At the ML-r2SCAN level, a neutral Rb-site vacancy (V_Rb) in O5 Rb1 Sc3 (Pnma, orthorhombic) (rubidium-rich environment) shows a formation energy of 4.18 eV.
At the ML-r2SCAN level, a neutral Ru-site vacancy (V_Ru) in Ru1 Ti4 (I4/m, tetragonal) (ruthenium-rich environment) shows a formation energy of 3.68 eV.